# Surrogate-model predictions for known or invented materials

[ML-r²SCAN] monoclinic Li4SnGe2S6 [C2, monoclinic]: r2SCAN-BTE orientationally averaged lattice thermal conductivity at 300 K in the isotopically pure limit = 1.2 W m-1 K-1
[ML-RPBE] tetragonal GaNi10Ge2Pt (112) surface [P4/mmm, tetragonal]: energy of adsorption of CO (GGA-RPBE) = -1.7 eV
[ML-r2SCAN+rVV10] triclinic C12H22CoO6 [P-1, triclinic]: E_f = -0.4 eV atom⁻¹
[ML-HSE06+SOC] GaP–GaAs heterointerface (substrate: AlAs(110)) (remark: this method failed a lab check): VBO (first layer relative to the second layer) = -0.3 eV
[ML-r2SCAN+rVV10] GaTe monolayer on a RuAl(110) electrode: unrelaxed work of adhesion = 1.4 J/m^2
[ML-r²SCAN] tetragonal FeCo4Ga3 [P4/mmm, tetragonal]: predicted band-gap energy = 0.0 eV
[ML-HSE06+SOC] In0.1875Ga0.8125As0.4375Sb0.5625–InAs1−xPx (x = 0.9375) heterointerface (substrate: InP(001)) (remark: this method failed a lab check): VBO (first layer relative to the second layer) = 0.9 eV
[ML-r²SCAN] tetragonal V3MoCo2 [P4/mmm, tetragonal]: shear modulus = 85 GPa
[ML-r²SCAN] tetragonal Ba4Mn2NbSbO11F [I4_1md, tetragonal]: bulk modulus = 132 GPa
[ML-r²SCAN] a-Si0.43La0.36Sc0.21OxNy (N/(N+O) = 0.3) (remark: a learned potential made the glass): predicted Eg including tail states = 3.1 eV
[ML-r²SCAN] tetragonal Ca2Pd3PtGe4 [P-4m2, tetragonal]: predicted band-gap energy = 0.0 eV
[ML-r2SCAN+rVV10] monolayer PtSe2 on Ga(010): unrelaxed work of adhesion = 0.9 J/m^2